Rough figures, taken from calculations and perturbed at random

Q: What does approximate r2SCAN give for the Hf_Al–V_Al complex carrying total charge -2 in Al2O3 (corundum)?
A: The migration barrier (within the (0 0 1) plane) is 2.06 eV.